Calculated results with some random noise added

HfO2 (Pca21, No. 29), Al_Hf-H_i | approximate HSE06 | association energy for neutral pair from neutral constituents (isolated defects minus complex) 5.95 eV
4H-SiC (P63mc), C on Si's site next to Sc on Si's site | approximate HSE06 | association energy for C_Si^0 + Sc_Si^0 + h⁺ → (C_Si-Sc_Si)^+1 (isolated defects minus complex) 1.06 eV